| Formula | Theory | Remark | Threshold voltage shift ΔV<sub>th</sub> [V] |
|---|---|---|---|
| a-SiO<sub>2</sub>/(Ce,Mo)O<sub>x</sub>/a-HfO<sub>2</sub> (Ce:Mo = 75:25 in the interlayer) | ML-r2SCAN meta-GGA | a learned potential made the glass; this method failed a lab check; the HfO2 is largely crystalline | -0.47 |